Properties predicted by machine learning for real and hypothetical materials:

ML-r2SCAN+rVV10 run on glassy Ge7Si87Se6 (at.%) (remark: a learned potential made the glass) finished: density ρ = 3.6 g cm⁻³
ML-r2SCAN run on melt-quenched amorphous Zr44Co27B29 (at.%) (remark: a learned potential made the glass) finished: density ρ = 6.8 g cm⁻³
ML-r2SCAN+rVV10 run on amorphous Hf49La35Zr16 oxide (remark: a learned potential made the glass) finished: density ρ = 7.6 g cm⁻³
ML-r2SCAN run on melt-quenched amorphous Zr80W20 (remark: a learned potential made the glass) finished: density ρ = 8.4 g cm⁻³
ML-r2SCAN+rVV10 run on glassy (HfO2)0.782(La2O3)0.061(K2O)0.056(MgO)0.101 (remark: a learned potential made the glass) finished: density ρ = 8.1 g cm⁻³
ML-r2SCAN+rVV10 run on amorphous Cu39Ti29Nb21Lu11 oxide (remark: a learned potential made the glass) finished: density ρ = 5.4 g cm⁻³
ML-r2SCAN+rVV10 run on amorphous Mo51Al40Ba9 oxide (remark: a learned potential made the glass) finished: density ρ = 4.4 g cm⁻³
ML-r2SCAN run on amorphous W51B46Ta3 (remark: a learned potential made the glass) finished: density ρ = 15.0 g cm⁻³
ML-r2SCAN+rVV10 run on amorphous Si58Zr42 oxynitride with 24% N (remark: a learned potential made the glass) finished: density ρ = 3.8 g cm⁻³
ML-r2SCAN+rVV10 run on glassy Ge21Sb35Te44 (at.%) (remark: a learned potential made the glass) finished: density ρ = 5.8 g cm⁻³
ML-r2SCAN run on melt-quenched amorphous Co39Fe19Ta19B23 (at.%) (remark: a learned potential made the glass) finished: density ρ = 10.6 g cm⁻³
ML-r2SCAN+rVV10 run on glassy (SnO2)0.765(Ta2O5)0.13(Ga2O3)0.105 (remark: a learned potential made the glass) finished: density ρ = 6.7 g cm⁻³
ML-r2SCAN+rVV10 run on amorphous Bi43Ta33Ti24 oxide (remark: a learned potential made the glass) finished: density ρ = 7.6 g cm⁻³
ML-r2SCAN+rVV10 run on amorphous Ge31Ta50S19 (remark: a learned potential made the glass) finished: density ρ = 11.3 g cm⁻³
ML-r2SCAN+rVV10 run on glassy W0.87P0.13O1.99N0.63 (remark: a learned potential made the glass) finished: density ρ = 6.3 g cm⁻³
ML-r2SCAN+rVV10 run on amorphous S96Hf4 oxynitride with 28% N (remark: a learned potential made the glass) finished: density ρ = 3.2 g cm⁻³
ML-r2SCAN+rVV10 run on amorphous Ti53Fe40W7 oxide (remark: a learned potential made the glass) finished: density ρ = 4.6 g cm⁻³
ML-r2SCAN+rVV10 run on amorphous Hf53Zr18Si17Sr12 oxide (remark: a learned potential made the glass) finished: density ρ = 6.9 g cm⁻³
ML-r2SCAN+rVV10 run on glassy Hf0.71Zr0.29O1.61N0.26 (remark: a learned potential made the glass) finished: density ρ = 8.5 g cm⁻³
ML-r2SCAN run on amorphous Ta41Au32Hf21Si6 (remark: a learned potential made the glass) finished: density ρ = 15.6 g cm⁻³
ML-r2SCAN+rVV10 run on glassy (SiO2)0.758(P2O5)0.174(B2O3)0.068 (remark: a learned potential made the glass) finished: density ρ = 2.3 g cm⁻³
ML-r2SCAN+rVV10 run on glassy (P2O5)0.333(Ta2O5)0.217(ZrO2)0.333(Nb2O5)0.117 (remark: a learned potential made the glass) finished: density ρ = 4.6 g cm⁻³
ML-r2SCAN+rVV10 run on glassy Sn26Sb11Te53Se10 (at.%) (remark: a learned potential made the glass) finished: density ρ = 5.9 g cm⁻³
ML-r2SCAN+rVV10 run on glassy Ge44Si15Sb38S3 (at.%) (remark: a learned potential made the glass) finished: density ρ = 5.2 g cm⁻³
ML-r2SCAN+rVV10 run on glassy Sb6Te68Se26 (at.%) (remark: a learned potential made the glass) finished: density ρ = 5.5 g cm⁻³
ML-r2SCAN run on melt-quenched amorphous Fe61Ni26Ge13 (at.%) (remark: a learned potential made the glass) finished: density ρ = 8.0 g cm⁻³
ML-r2SCAN+rVV10 run on glassy Al0.5Si0.5O0.36N0.93 (remark: a learned potential made the glass) finished: density ρ = 3.0 g cm⁻³
ML-r2SCAN+rVV10 run on glassy Mn13Te83Se4 (at.%) (remark: a learned potential made the glass) finished: density ρ = 5.6 g cm⁻³
ML-r2SCAN+rVV10 run on glassy Hf0.52Al0.48O1.39N0.25 (remark: a learned potential made the glass) finished: density ρ = 7.1 g cm⁻³
ML-r2SCAN+rVV10 run on amorphous Y21Se65Te14 (remark: a learned potential made the glass) finished: density ρ = 5.0 g cm⁻³
ML-r2SCAN+rVV10 run on glassy Ga37Sb55S8 (at.%) (remark: a learned potential made the glass) finished: density ρ = 5.6 g cm⁻³
ML-r2SCAN run on melt-quenched amorphous Zr54Y16Au16Cu14 (at.%) (remark: a learned potential made the glass) finished: density ρ = 7.9 g cm⁻³